Machine-learning estimates, not calculations

crystal	functional	remark	separation work [J/m²]
P21212 As2SO6(001) on P3121 Te(10-10)	surrogate r2SCAN+rVV10	-	0.21
SrTiN$_{2}$ (001) on a RbTmS$_{2}$ (10-11) substrate	surrogate r2SCAN+rVV10	-	0.54
Ba$_{2}$NF (01-12) on a BaTiSi$_{3}$O$_{9}$ (0001) substrate	surrogate r2SCAN+rVV10	-	0.86
Pd$_{13}$Te$_{3}$ (111) on an InS (010) substrate	surrogate r2SCAN+rVV10	this method failed a lab check: work of separation	2